Machine-learning estimates for materials that may not exist (not calculations)

When amorphous Ta81Si12Sr7 oxynitride with 17% N is calculated with ML-r²SCAN+rVV10 (remark: a learned potential made the glass), the Young modulus is 101 GPa. We ran ML-r²SCAN+rVV10 on amorphous Si70Mg30 oxynitride with 15% N (remark: a learned potential made the glass) and found that its Young modulus is 102 GPa.